Neural-network predictions for real and hypothetical materials (not calculations).

According to ML-r2SCAN, a (0 0 1)-oriented surface of orthorhombic GdSI [Pmmn] has a VBM depth below vacuum of 6.9 eV.

According to ML-r2SCAN+rVV10, a (0001)-oriented surface of rhombohedral Sr2Sc2Al9Fe9Cu [R-3m] has a work function Φ of 2.6 eV.

According to ML-r2SCAN+rVV10, CoIr2S5 [I-4] has a shear modulus of 56 GPa.

According to ML-HSE06 + spin-orbit coupling, In0.4375Al0.5625As/AlSb on AlSb(001) (remark: this method failed a lab check) has a valence-band offset (In0.4375Al0.5625As minus AlSb) of -0.2 eV.